Estimated by a model fitted to DFT

A defect pair of carbon-site potassium and silicon-site tellurium in 4H-silicon carbide [P6$_3$mc] was studied in estimated HSE, where its pairing energy ((K$_\text{C}$-Te$_\text{Si}$)$^{4+}$ formed from K$_\text{C}^{2+}$ + Te$_\text{Si}^{2+}$, positive if bound) equals -0.36 eV. Within ML-predicted HSE, Al on Ge's site next to S on Ge's site in zinc-blende SiGe [F-43m] (an ordered alloy) is found to have a pairing energy (Fermi level at the conduction band minimum, positive if bound) of 0.29 eV. Within surrogate HSE, a defect pair of a lattice vacancy and a nitrogen interstitial in C (carbon) [Fd$\bar{3}$m] is found to have a pairing energy ((Va$_\text{C}$-N$_\text{i}$)$^{-}$ formed from Va$_\text{C}^{-}$ + N$_\text{i}^{0}$, positive if bound) of 6.15 eV. Within surrogate HSE, a defect pair of gallium-site calcium and gallium-site phosphorus in beta-gallium(III) oxide (remark: shallow levels aren't counted) is found to have a (+/-) defect level below the bottom of the conduction band of 0.14 eV. Within ML-HSE, F on S's site next to Se on S's site in 2H-MoS2 [P63/mmc] (remark: shallow levels aren't counted) is found to have a (0/-) defect level above the top of the valence band of 1.31 eV. Within ML-predicted HSE, a defect pair of oxygen-site carbon and lanthanum-site cadmium in rhombohedral LAO [R$\bar{3}$c] is found to have a pairing energy ((C$_\text{O}$-Cd$_\text{La}$)$^{3-}$ formed from C$_\text{O}^{2-}$ + Cd$_\text{La}^{-}$, positive if bound) of 0.11 eV. Within ML-predicted r²SCAN, the arsenic–vacancy pair moving on the oxygen sublattice in ZnO (zinc(II) oxide) [P6$_3$mc] (wurtzite, q = -1) is found to have a migration barrier of 2.76 eV. A defect pair of tellurium-site bromine and cadmium-site carbon in zincblende cadmium telluride was studied in ML-predicted HSE, where its pairing energy ((Br$_\text{Te}$-C$_\text{Cd}$)$^{0}$ formed from Br$_\text{Te}^{+}$ + C$_\text{Cd}^{0}$ + e⁻, positive if bound) equals 0.69 eV. B on Si's site next to Mg on Hf's site in HfSiO4 [I41/amd] was studied in ML-predicted HSE (remark: shallow levels aren't counted), where its (0/-) defect level above the top of the valence band equals 1.02 eV. A defect pair of gallium-site magnesium and a carbon interstitial in hexagonal gallium(III) nitride was studied in ML-predicted HSE, where its pairing energy (Fermi level at the conduction band minimum, positive if bound) equals 0.28 eV. A defect pair of hafnium-site nickel and hafnium-site strontium in monoclinic hafnia [P2$_1$/c] was studied in ML-estimated HSE (remark: shallow levels aren't counted), where its (-/2-) defect level above the top of the valence band equals 1.51 eV. N migration by the interstitial mechanism in In2O3 [Ia-3] (bixbyite, charge -3) was studied in surrogate r²SCAN, where its migration barrier equals 2.09 eV.